- film of rhombohedral InF3(01-12) on cubic Cu3NbS4(110), fit 2: ML-r2SCAN+rVV10 with HSE06 band edges valence band offset E_v(InF3) − E_v(Cu3NbS4) -4.83 eV
- film of tetragonal Cu2ZnSiTe4(110) on orthorhombic GeSe(100): ML-r2SCAN+rVV10 with HSE06 band edges valence band offset E_v(Cu2ZnSiTe4) − E_v(GeSe) 0.08 eV
- film of rhombohedral MnTiO3(01-12) on tetragonal Ba4Sb2O(001): ML-r2SCAN+rVV10 with HSE06 band edges valence band offset E_v(MnTiO3) − E_v(Ba4Sb2O) -2.10 eV
- film of orthorhombic As2O5(101) on cubic LaP(100): ML-r2SCAN+rVV10 with HSE06 band edges valence band offset E_v(As2O5) − E_v(LaP) -3.28 eV
- film of orthorhombic LaInO3(001) on cubic KBr(100): ML-r2SCAN+rVV10 with HSE06 band edges valence band offset E_v(LaInO3) − E_v(KBr) 0.85 eV
- film of pyrite-type PtAs2(100) on cubic BaSe(100): ML-r2SCAN+rVV10 with HSE06 band edges valence band offset E_v(PtAs2) − E_v(BaSe) 1.01 eV
- film of tetragonal BaSrTi2O6(100) [perovskite (110)] on monoclinic ZnSiO3(100): ML-r2SCAN+rVV10 with HSE06 band edges valence band offset E_v(BaSrTi2O6) − E_v(ZnSiO3) 1.13 eV
- film of cubic CaSe(100) on orthorhombic FeSe2(001): ML-r2SCAN+rVV10 with HSE06 band edges valence band offset E_v(CaSe) − E_v(FeSe2) -0.65 eV
- film of rhombohedral TlBiTe2(01-12) on orthorhombic As2SO6(001): ML-r2SCAN+rVV10 with HSE06 band edges valence band offset E_v(TlBiTe2) − E_v(As2SO6) 2.98 eV
- R-3m KLaTe2(0001) on F-43m GaAs(110): ML-r2SCAN+rVV10 with HSE06 band edges valence band offset E_v(KLaTe2) − E_v(GaAs) 1.32 eV
- R-3m Sr3V2O8(01-12) on Pnnm FeAs2(101): ML-r2SCAN+rVV10 with HSE06 band edges valence band offset E_v(Sr3V2O8) − E_v(FeAs2) -3.43 eV
- film of trigonal SiO2(10-10) on SiO2(100) [P4_12_12]: ML-r2SCAN+rVV10 with HSE06 band edges valence band offset E_v(film) − E_v(substrate) -0.17 eV
- film of double perovskite Ca3WO6(10-1) on cubic BaSnO3(110), fit 2: ML-r2SCAN+rVV10 with HSE06 band edges valence band offset E_v(Ca3WO6) − E_v(BaSnO3) -0.06 eV
- film of monoclinic ZrSe3(001) on tetragonal CaHCl(001): ML-r2SCAN+rVV10 with HSE06 band edges valence band offset E_v(ZrSe3) − E_v(CaHCl) 1.50 eV
- Pm-3m Sr3BiN(110) on Pnnm FeP2(010): ML-r2SCAN+rVV10 with HSE06 band edges valence band offset E_v(Sr3BiN) − E_v(FeP2) 1.27 eV
- film of cubic LaN(100) on cubic NbRuSb(110), fit 2: ML-r2SCAN+rVV10 with HSE06 band edges valence band offset E_v(LaN) − E_v(NbRuSb) -0.74 eV
- film of cubic NaBr(110) on tetragonal CuInSe2(110): ML-r2SCAN+rVV10 with HSE06 band edges valence band offset E_v(NaBr) − E_v(CuInSe2) -2.53 eV
- I4mm Pb2ZrTiO6(110) [perovskite (100)] on P213 RuSi(110), fit 2: ML-r2SCAN+rVV10 with HSE06 band edges valence band offset E_v(Pb2ZrTiO6) − E_v(RuSi) -2.39 eV
- film of cubic KMgF3(110) on cubic Si(100), fit 2: ML-r2SCAN+rVV10 with HSE06 band edges valence band offset E_v(KMgF3) − E_v(Si) -6.63 eV
- film of hexagonal SrAgP(10-10) on orthorhombic LaGaO3(001): ML-r2SCAN+rVV10 with HSE06 band edges valence band offset E_v(SrAgP) − E_v(LaGaO3) 4.01 eV
- Fm-3m MgO(100) on P63/mmc CaIn2P2(10-10): ML-r2SCAN+rVV10 with HSE06 band edges valence band offset E_v(MgO) − E_v(CaIn2P2) -4.04 eV
- F-43m ScAuSn(110) on I-42d CuInS2(110): ML-r2SCAN+rVV10 with HSE06 band edges valence band offset E_v(ScAuSn) − E_v(CuInS2) 1.07 eV
- film of scheelite-type CaWO4(001) on orthorhombic LaYO3(001): ML-r2SCAN+rVV10 with HSE06 band edges valence band offset E_v(CaWO4) − E_v(LaYO3) -1.58 eV
- Pmn21 Cu2CdSiS4(110) on I41/a BaAu2O4(100): ML-r2SCAN+rVV10 with HSE06 band edges valence band offset E_v(Cu2CdSiS4) − E_v(BaAu2O4) 0.95 eV
- film of trigonal La2O3(0001) on cubic PbSe(100): ML-r2SCAN+rVV10 with HSE06 band edges valence band offset E_v(La2O3) − E_v(PbSe) -2.29 eV
- film of scheelite-type CaZnF4(001) on tetragonal PbTiO3(210): ML-r2SCAN+rVV10 with HSE06 band edges valence band offset E_v(CaZnF4) − E_v(PbTiO3) -3.78 eV
- film of orthorhombic perovskite BaTiO3(010) on tetragonal AlInP2(001) [zincblende (100)], fit 3: ML-r2SCAN+rVV10 with HSE06 band edges valence band offset E_v(BaTiO3) − E_v(AlInP2) -2.88 eV
- film of monoclinic BiVO4(110) on monoclinic CuNbO3(110): ML-r2SCAN+rVV10 with HSE06 band edges valence band offset E_v(BiVO4) − E_v(CuNbO3) -1.21 eV
- film of ReO3-type ScF3(110) on monoclinic ZrO2(110): ML-r2SCAN+rVV10 with HSE06 band edges valence band offset E_v(ScF3) − E_v(ZrO2) -2.90 eV
- film of tetragonal PbTiO3(210) on rhombohedral RbDyO2(10-14): ML-r2SCAN+rVV10 with HSE06 band edges (remark: 4f levels left out) valence band offset E_v(PbTiO3) − E_v(RbDyO2) 0.97 eV
- film of rhombohedral LaAlO3(01-12) on tetragonal CdZnTe2(100) [zincblende (110)]: ML-r2SCAN+rVV10 with HSE06 band edges valence band offset E_v(LaAlO3) − E_v(CdZnTe2) -1.98 eV
- P3121 GeO2(10-10) on C2/m As2Te3(001): ML-r2SCAN+rVV10 with HSE06 band edges valence band offset E_v(GeO2) − E_v(As2Te3) -3.52 eV